Machine-learning estimates for materials that may not exist (not first-principles results)

We ran ML-r2SCAN+rVV10 on monoclinic Ir$_4$Si$_5$(001) with a tetragonal ZnSnP$_2$(110) overlayer (remark: this method failed a lab check) and found that its work of separation is 2.0 J/m². We ran ML-r²SCAN on Ba$_2$GaVO$_6$ [P2$_1$/c] (at T = 300 K) and found that its isotopically pure lattice thermal conductivity is 2.8 W/(m K).